{"formula": "amorphous Sn₀.₂₇Ge₀.₂₃P₀.₁₄Se₀.₃₆", "xc": "ML-r²SCAN+rVV10", "remark": "a learned potential made the glass", "density [g/cm³]": 5.09}
{"formula": "orthorhombic Nb₂Pd₃Se₈", "sg": "Pbam, #55", "xc": "ML-r²SCAN+rVV10", "mean lattice thermal conductivity with one isotope of each element at 300 K by the Boltzmann equation in r2SCAN [W/(m K)]": 8.9}
{"formula": "Fm-3m SrCl2(111) on I4/mmm Ca4P2O(001)", "xc": "ML-r²SCAN+rVV10 with HSE06 band edges", "valence offset (film less substrate) [eV]": -3.80}
{"formula": "AuIn₂/4H-SiC(0001̄) Schottky junction", "xc": "ML-r2SCAN", "interface energy [J/m²]": 1.90}
{"formula": "orthorhombic Fe₂SiNi₅Mo₃", "sg": "Cmme, #67", "xc": "ML-r2SCAN", "shear modulus [GPa]": 102}
{"formula": "monoclinic Ni₃Pt₂Zn₄ (110)", "sg": "C2/m, #12", "xc": "ML-r2SCAN", "surface energy [J/m2]": 1.72}
{"formula": "BaGe2Er2O8", "sg": "Pnma", "case": "at 300 K", "xc": "ML-r2SCAN", "isotopically pure lattice thermal conductivity [W/(m K)]": 2.86}
{"formula": "orthorhombic Ti₆Mn₂Nb₁₀Au", "sg": "C222₁, #20", "xc": "ML-r2SCAN", "estimated band gap [eV]": 0.00}